Estimated by a model fitted to DFT

| Crystal | Space group | Case | Functional | Remark | Result |
|---|---|---|---|---|---|
| wurtzite gallium(III) nitride | - | Ca–Ga defect pair (Ca_Ga–Ga_N) | surrogate HSE06 | - | pair binding energy (neutral defects, energy cost of separating the pair) 2.26 eV |
| h-BN | P63/mmc | B on N's site next to Mo on B's site | ML-estimated HSE06 | shallow levels aren't counted | (+2/+1) charge transition level above the VBM 0.62 eV |